Approximate values from a learned model for possibly hypothetical materials.

[ML-r2SCAN+rVV10] amorphous Ta59Bi36Ge5 oxide (remark: a learned potential made the glass): mean coordination of the cations = 5.7
[ML-r2SCAN+rVV10] amorphous Si96P4 oxide (remark: a learned potential made the glass): mean coordination of the cations = 4.0